# Machine-learning estimates for real and hypothetical materials (not first-principles results)

| Crystal | Theory | Remark | Work of adhesion Wad for rigid separation [J/m²] |
|---|---|---|---|
| largely disordered Ta3Sr–ZrO2 interface | ML-r2SCAN | a learned potential made the glass | 4.01 |
| crystalline OsZrN2–HfO2 interface, with 2 O/nm² at the interface | ML-r2SCAN | a learned potential made the glass | 3.23 |
| largely disordered LaPt–HfO2 interface | ML-r2SCAN | a learned potential made the glass | 3.24 |
| crystalline Sn–ZrO2 interface | ML-r2SCAN | a learned potential made the glass | 0.50 |
| RuSr on amorphous HfO2 | ML-r2SCAN | a learned potential made the glass | 2.33 |
| Be3W on amorphous HfO2 with 7 O/nm² between them | ML-r2SCAN | a learned potential made the glass | 3.30 |
| largely disordered Lu3W–HfO2 interface, with 2 O/nm² at the interface | ML-r2SCAN | a learned potential made the glass | 4.50 |
| crystalline PtMo–HfSiO4 interface, with 4.5 O/nm² at the interface | ML-r2SCAN | a learned potential made the glass | 1.58 |
| Os3Mg on amorphous Al2O3 | ML-r2SCAN | a learned potential made the glass | 2.08 |
| InW–HfO2 interface | ML-r2SCAN | a learned potential made the glass | 0.59 |
| Hf3Y on amorphous SiO2 | ML-r2SCAN | a learned potential made the glass | 3.16 |
| NiAl–Al2O3 interface | ML-r2SCAN | a learned potential made the glass | 1.56 |